Learned estimates of DFT results for known or invented materials (not first-principles results)

| crystal | symmetry | theory | me* [mₑ] |
|---|---|---|---|
| SiCl₂F₂ | No. 43 | ML-r2SCAN+rVV10 | 0.6 |
| Fe6Te10Ir4O35 | C2/m | ML-r2SCAN+rVV10 | 14 |
| GaAgSrTe₃ | No. 124 | ML-r2SCAN+rVV10 | 0.27 |
| CoLiF₆ | No. 163 | ML-r2SCAN+U | 24 |
| MoH₁₇C₁₂N₄O₆ | No. 111 | ML-r2SCAN+rVV10 | 16 |
| VNa₃O₄ | No. 31 | ML-DFT-r2SCAN | 12 |
| C₁₇H₁₆ClBr₂O₂P | No. 2 | ML-r2SCAN+rVV10 | 7 |
| BaHAsO₄·H₂O | No. 61 | ML-DFT-r2SCAN | 0.5 |